Estimates, from a fitted model

Columns: ML-estimated T_m [kelvin]; ML-estimated Debye temperature [K]; ML-estimated energy of formation [eV/atom]; ML-estimated highest Raman-active frequency [cm-1]; ML-estimated thermal conductivity [W/(m K)]
Sc1 Ta1 (Im-3m) = 2100 238 0.02 190 29.0
Fe1 Mn1 = 1600 448 -0.03 260 28.2
As1 K1 Na2 = 950 274 -0.53 160 1.48
Bi2 Se2 Zn3 = 1000 187 -0.41 210 1.34
CuGe = 730 330 0.00 250 53
Cl3 K1 Sn1 = 530 168 -1.58 240 0.63
F1 Pt1 Si1 = 1100 287 -1.41 560 17.7
F4 Se1 = 250 184 -1.68 760 1.28